Surrogate-model predictions

Within ML-r²SCAN+rVV10, Im-3m Na(100) on top of R-3m RbLaO2(10-14) (remark: this method failed a lab check: work of separation) is found to have a work of separation of 0.26 J/m².
Fm-3m AcH2(111) on top of Fm-3m Pt(111) was studied in ML-r²SCAN+rVV10, where its work of separation equals 3.66 J/m².
Sb(0001)/Li2CO3(001) (zabuyelite type) was studied in ML-r²SCAN+rVV10 (remark: this method failed a lab check: a work of adhesion's change between two substrates), where its work of separation equals 0.23 J/m².
Fe(110) on ZrO2(210) (polar orthorhombic hafnia structure) was studied in ML-r²SCAN+rVV10 (remark: this method failed a lab check: a work of adhesion's change between two substrates), where its work of separation equals 1.41 J/m².
Within ML-r²SCAN+rVV10, Fm-3m NdTe(100) on P21/m PbTi3O7(001) (remark: this method failed a lab check: work of separation) is found to have a work of separation of 1.48 J/m².
Pnma Pt2Ge3(100) on top of Fm-3m ThP(100) was studied in ML-r²SCAN+rVV10, where its work of separation equals 2.13 J/m².
Within ML-r²SCAN+rVV10, Cmcm HfTe5(010) on top of P2_13 PtAl(111) is found to have a work of separation of 1.08 J/m².
K(110)/Ta-terminated TaN(10−11) (tungsten carbide structure) was studied in ML-r²SCAN+rVV10 (remark: this method has passed no lab check, and failed one on pairs that react), where its work of separation equals 0.95 J/m².
Within ML-r²SCAN+rVV10, Pm-3n V3Sb(110) on top of P6_3/mmc Ti(0001) is found to have a work of separation of 4.91 J/m².
Within ML-r²SCAN+rVV10, Pm-3m YPd3(110) on top of I-4 Zr3Te(110) is found to have a work of separation of 4.49 J/m².
Within ML-r²SCAN+rVV10, I4/mcm W5Si3(110) on top of Fm-3m SrTe(100) (remark: this method failed a lab check: work of separation) is found to have a work of separation of 1.08 J/m².
Within ML-r²SCAN+rVV10, Pm-3m PdCu3(111) on top of Pm-3m LuMg(100) is found to have a work of separation of 3.4 J/m².
Within ML-r²SCAN+rVV10, Fd-3m YIr2(111) on top of P6_3/mmc Co(0001) is found to have a work of separation of 3.32 J/m².
Within ML-r²SCAN+rVV10, P4/nmm LaSF(001) on top of P-62m SrP(10-10) is found to have a work of separation of 0.93 J/m².
Within ML-r²SCAN+rVV10, F-43m AgI(110) on top of P6_3/mmc CuScO2(10-10) is found to have a work of separation of 0.32 J/m².
Within ML-r²SCAN+rVV10, Cmc2_1 Ag2GeS3(110) on top of P4_2/mnm ZnSb2O6(100) is found to have a work of separation of 0.94 J/m².